Surrogate-model predictions

Crystal & Theory & Remark & Result \\
\hline
P63/mmc PtSb(10-10) on P41212 SiO2(100) & estimated r2SCAN+rVV10 & this method failed a lab check: work of separation & separation work 1.5 J m-2 \\
Pt(100) grown on NdGa$_{2}$(10-11) & estimated r2SCAN+rVV10 & - & separation work 4.4 J m-2 \\
monoclinic Ga$_{2}$O$_{3}$(100) grown on Ba$_{2}$PbO$_{4}$(001) & estimated r2SCAN+rVV10 & - & separation work 0.8 J m-2 \\
Pmmn Cu3Al(100) on Pnma SnSe(100) & estimated r2SCAN+rVV10 & this method failed a lab check: work of separation & separation work 0.9 J m-2 \\
MgB$_{2}$(10-10) grown on PtSe$_{2}$(0001) & estimated r2SCAN+rVV10 & - & separation work 1.2 J m-2 \\
Zr$_{3}$AlN(021) grown on CrB(010) & estimated r2SCAN+rVV10 & - & separation work 5.1 J m-2 \\
Pmmn RuB2(110) on P21/m Bi2In4S9(001) & estimated r2SCAN+rVV10 & this method failed a lab check: work of separation & separation work 1.7 J m-2 \\
Fe$_{3}$Si(110) grown on CaZrO$_{3}$(100) & estimated r2SCAN+rVV10 & this method failed a lab check: work of separation & separation work 1.9 J m-2 \\
InN(10-10) grown on ZrSiO$_{4}$(100) & estimated r2SCAN+rVV10 & - & separation work 0.9 J m-2 \\
ScAl$_{3}$(110) grown on Ti$_{5}$Se$_{4}$(100) & estimated r2SCAN+rVV10 & - & separation work 1.3 J m-2 \\
TiAl$_{3}$(101) grown on V$_{3}$Si(100) & estimated r2SCAN+rVV10 & - & separation work 3.9 J m-2 \\
CdCl$_{2}$(0001) grown on SrZnF$_{4}$(112) & estimated r2SCAN+rVV10 & - & separation work 0.4 J m-2 \\
Pd$_{20}$Te$_{7}$(01-12) grown on Al(100) & estimated r2SCAN+rVV10 & - & separation work 3.2 J m-2 \\
AgBr(100) grown on Sr$_{3}$Sn$_{2}$O$_{7}$(100) & estimated r2SCAN+rVV10 & - & separation work 1 J m-2 \\
TiW(110) [bcc (110)] grown on TiB(001) & estimated r2SCAN+rVV10 & - & separation work 4.8 J m-2 \\
TbMg(100) grown on SiSe$_{2}$(010) & estimated r2SCAN+rVV10 & this method failed a lab check: work of separation & separation work 2.6 J m-2 \\
Ca(110) grown on MoN(10-10) & estimated r2SCAN+rVV10 & - & separation work 2.2 J m-2 \\
ScRh$_{3}$(100) grown on SrMoO$_{4}$(101) & estimated r2SCAN+rVV10 & this method failed a lab check: work of separation & separation work 1 J m-2 \\
LaMg(100) grown on InAs(110) & estimated r2SCAN+rVV10 & this method failed a lab check: work of separation & separation work 2 J m-2 \\
Nb$_{2}$C(011) grown on Ti(10-11) & estimated r2SCAN+rVV10 & - & separation work 4.1 J m-2 \\
Ag(100) grown on YCuS$_{2}$(100) & estimated r2SCAN+rVV10 & this method failed a lab check: work of separation & separation work 0.9 J m-2 \\
Ti$_{4}$O$_{5}$(101) grown on Ru$_{5}$Si$_{3}$(100) & estimated r2SCAN+rVV10 & - & separation work 4.6 J m-2 \\
Sr$_{2}$B$_{2}$O$_{5}$(001) grown on NaMgF$_{3}$(010) & estimated r2SCAN+rVV10 & - & separation work 0.9 J m-2 \\
Nb$_{2}$C(01−11) covered by Ce(111) & estimated r2SCAN+rVV10 & this method has passed no lab check, and failed one on pairs that react & ideal work of separation (W$_{sep}$) 3 J m-2 \\